# Predictions of a model fitted to DFT

At the ML-r2SCAN level, tetragonal InZn₃Ag₄Ca₂ in P-4m2, No. 115 shows an ε2^inter(2 eV) of 7.8. According to ML-r2SCAN, Ni5Zn4Si in P4/mmm has an ε2^inter(2 eV) of 11.0. According to ML-r2SCAN, tetragonal Li₂AgGd₅ in I4/mcm, No. 140 has an ε2^inter(2 eV) of 12.3. At the ML-r2SCAN level, CaMo2B6 in Immm shows an ε2^inter(2 eV) of 14.1. At the ML-r2SCAN level, tetragonal Ni₄ZrGe₂ in P4₂/mnm, No. 136 shows an ε2^inter(2 eV) of 16.2. According to ML-r2SCAN, tetragonal Ni₇ThTe₂ in I4/mmm, No. 139 has an ε2^inter(2 eV) of 20.0. According to ML-r2SCAN+rVV10, rhombohedral PtNiTe₃ in R-3m, No. 166 has an ε2^inter(2 eV) of 21.1. At the ML-r2SCAN level, PrNi5Bi2Sb in Cm shows an ε2^inter(2 eV) of 16.5. According to ML-r2SCAN, cubic ZnGaY₂ in Fm-3m, No. 225 has an ε2^inter(2 eV) of 25.7. At the ML-r2SCAN level, orthorhombic Al₄Rh₂Ti₅ in Pbam, No. 55 shows an ε2^inter(2 eV) of 24.4. According to ML-r2SCAN, triclinic Fe₁₀Ga₂TaZr₁₀ in P1, No. 1 has an ε2^inter(2 eV) of 24.8. According to ML-r2SCAN, orthorhombic Mo₂WNbB₄ in Amm2, No. 38 has an ε2^inter(2 eV) of 18.8. According to ML-r2SCAN, cubic BiMnSb in F-43m, No. 216 has an ε2^inter(2 eV) of 19.4. According to ML-r2SCAN, hexagonal Ga₇Ti₄Ba₇Ge₂₈N₁₅ in P-6m2, No. 187 has an ε2^inter(2 eV) of 9.5. According to ML-r2SCAN, hexagonal In₃Ni₂La₃ in P-62m, No. 189 has an ε2^inter(2 eV) of 17.7. According to ML-r2SCAN+rVV10, monoclinic La₅SiBi₅ in C2/m, No. 12 has an ε2^inter(2 eV) of 10.1.